Surrogate-model predictions

orthorhombic dinickel silicide (101)/rhombohedral RbSmS₂ (0001); ML-predicted r2SCAN+rVV10 (remark: this method failed a lab check: work of separation); work of separation: 0.5 J/m²
tetragonal zinc germanium phosphide (110)/B1 sodium iodide (110); ML-predicted r2SCAN+rVV10; work of separation: 0.3 J/m²
hexagonal yttrium disilicide (112̄0)/orthorhombic LaRh (001); ML-predicted r2SCAN+rVV10; work of separation: 2.3 J/m²
P6/mmm YSi2(10-11) on P-3m1 Co2AlSi2(01-11); ML-predicted r2SCAN+rVV10; work of separation: 2.1 J/m²
orthorhombic Sr₂Sn (001)/rhombohedral potassium lanthanum sulfide (101̄1); ML-predicted r2SCAN+rVV10; work of separation: 0.7 J/m²
rhombohedral B₁₃C₂ (011̄2)/cubic zinc sulfide (110); ML-predicted r2SCAN+rVV10 (remark: this method failed a lab check: work of separation); work of separation: 2 J/m²
zirconium (0001)/gallium oxide (112̄0) (corundum structure); ML-predicted r2SCAN+rVV10 (remark: this method failed a lab check: a work of adhesion's change between two substrates); work of separation: 4 J/m²
Fm-3m Rh(100) on C2/m Pt3Si(11-1); ML-predicted r2SCAN+rVV10; work of separation: 4.3 J/m²
full-Heusler Co₂MnAl (111)/cubic gallium phosphide (110); ML-predicted r2SCAN+rVV10 (remark: this method failed a lab check: work of separation); work of separation: 2.9 J/m²
face-centered cubic gold (110)/tetragonal Cr₅B₃ (101); ML-predicted r2SCAN+rVV10; work of separation: 3.3 J/m²
Fm-3m La(100) on Fm-3m LuS(100); ML-predicted r2SCAN+rVV10; work of separation: 1.8 J/m²
chromium (110)/magnesium fluoride (100) (rutile type); ML-predicted r2SCAN+rVV10 (remark: this method failed a lab check: a work of adhesion's change between two substrates); work of separation: 0.6 J/m²
tetragonal BST50 (100) [perovskite (110)]/tetragonal zinc germanium phosphide (110); ML-predicted r2SCAN+rVV10; work of separation: 1 J/m²
α-W (100)/anti-ThCr2Si2-type Gd₂BiO₂ (001); ML-predicted r2SCAN+rVV10; work of separation: 3 J/m²
CrB-type tantalum monoboride (010)/hexagonal niobium disilicide (101̄0); ML-predicted r2SCAN+rVV10; work of separation: 4.7 J/m²
cubic Ba₃SnO (110)/tetragonal copper indium sulfide (110); ML-predicted r2SCAN+rVV10 (remark: this method failed a lab check: work of separation); work of separation: 1.4 J/m²
iron (110)/dinickel silicide (101) (Co2Si type); ML-predicted r2SCAN+rVV10 (remark: this method has passed no lab check, and failed one on pairs that react); work of separation: 4.6 J/m²
hexagonal Ti₃Se₄ (101̄0)/face-centered cubic rhodium (100); ML-predicted r2SCAN+rVV10; work of separation: 2.5 J/m²
tetragonal silver aluminum sulfide (110)/hexagonal boron nitride (0001); ML-predicted r2SCAN+rVV10; work of separation: 0.3 J/m²
cubic niobium monoxide (100)/hexagonal zirconium (101̄0); ML-predicted r2SCAN+rVV10; work of separation: 3.4 J/m²
Pnnm PtGe2(101) on Pm-3m TmTl(111); ML-predicted r2SCAN+rVV10; work of separation: 2.5 J/m²
cubic Ni₃Ge (110)/cubic calcium oxide (100); ML-predicted r2SCAN+rVV10 (remark: this method failed a lab check: work of separation); work of separation: 2 J/m²
Fm-3m Ca(100) on Fm-3m LaN(100); ML-predicted r2SCAN+rVV10 (remark: this method failed a lab check: work of separation); work of separation: 1.3 J/m²
P6/mmm YCu5(0001) on P-4m2 CdZnTe2(100) [zincblende (110)]; ML-predicted r2SCAN+rVV10 (remark: this method failed a lab check: work of separation); work of separation: 1.5 J/m²